Estimates for ideal, clean interfaces

Sr(111) on Ti-ended Ti2SnC(0001) (211 MAX structure)
functional: ML-predicted r2SCAN+rVV10
remark: this method has passed no lab check, and failed one on pairs that react
ideal work of separation: 1.76 J m⁻²

orthorhombic Mo2C(010) on top of fcc Ac(111)
functional: ML-predicted r2SCAN+rVV10
ideal work of separation: 3.37 J m⁻²